Rough figures, taken from calculations and perturbed at random.

System: the Al host with vanadium solute at T = 850 K; functional: approximate r²SCAN; grain boundary segregation free energy: about -0.35 eV.
The approximate r2SCAN+rVV10 functional places the work of separation (WoS) for Ti₃SiC₂(0001) covered by LaTe(100) at about 2.0 J/m2.
Within the approximate HSE06 + spin-orbit coupling approximation, the VBM of InAs₀.₄₃₇₅P₀.₅₆₂₅ relative to In₀.₃₁₂₅Ga₀.₆₈₇₅As₀.₄₃₇₅Sb₀.₅₆₂₅ for the InAsP (56.25% P)/In₀.₃₁₂₅Ga₀.₆₈₇₅As₀.₄₃₇₅Sb₀.₅₆₂₅ heterojunction, (001) orientation, at the in-plane lattice constant of InAs₀.₄₃₇₅P₀.₅₆₂₅ takes the value about -0.6 eV.
Within the approximate r²SCAN approximation, the binding energy for (Cl_S-V_S)³⁺ from Cl_S⁺ + V_S²⁺ (positive = bound) for a defect pair of a sulfur vacancy and a chlorine atom occupying a sulfur lattice site in zincblende ZnS (F4̄3m) takes the value about -0.92 eV.
The approximate r²SCAN value of the (−/2−) defect level above the top of the valence band for a defect pair of a tungsten vacancy and a niobium atom occupying a tungsten lattice site in 2H-WSe₂ (P6₃/mmc) is 0.5 eV.
For a system consisting of PtSi(100) covered by TaSe₃(101̄), the approximate r2SCAN+rVV10 work of separation (WoS) is about 0.47 J/m2.
The approximate r²SCAN data give the three-dimensional diffusion barrier (upper limit) for interstitial ruthenium diffusion in α-quartz GeO₂ (1+ charge state, unpaired electrons: 3) as about 1.10 eV.
Question: For LaScO3/KNb0.5Sb0.5O3 on BiAl0.25Sc0.75O3(001), what is the VBM of LaScO₃ relative to KNb₀.₅Sb₀.₅O₃ in approximate dielectric-dependent hybrid + spin-orbit coupling? Answer: about 0.32 eV.
For the activation energy of the diffusion coefficient of Al migration by the vacancy mechanism in Cu (Fm-3m, fcc, on Cu's site, paired with a vacancy of Cu), approximate r²SCAN yields 2.07 eV.
The value we adopt for the approximate r²SCAN strongest segregation energy of the Co host with Ru solute at T = 400 K is -0.7 eV.
Density functional theory with approximate r²SCAN puts the segregation energy from bulk Si for Al substituting for Ge or Si at the Ge/Si(110) heterointerface (incorporated dose: 1.59x10^14 at/cm2) at -0.6 eV.
With exchange and correlation described by approximate r2SCAN+rVV10, the work of separation (WoS) for Fm-3m HoS(100) on Fm-3m CdO(100) (remark: this method failed a lab check: work of separation) is about 2.37 J/m2.
